Surrogate-model predictions

crystal, symmetry, case, method, remark, result
HfO2, Pca21, Be_i-Fe_i complex, ML-predicted HSE06, -, binding energy with the Fermi level at mid-gap -0.25 eV
silicon, -, Li_i interstitial beside a Se_Si substitution, ML-estimated HSE06, -, neutral-state association energy 0.54 eV
4H-SiC, -, Bi on C's site next to Re on Si's site, surrogate HSE06, shallow levels aren't counted, energy of the +1/0 transition above the valence band top 1.96 eV
zinc-blende InP, -, Si_In substitutional defect as a nearest neighbour of substitutional N on the P site, surrogate HSE06, -, fixed-charge binding energy for N_P(0) + Si_In(+1) → N_P–Si_In(+1) -0.09 eV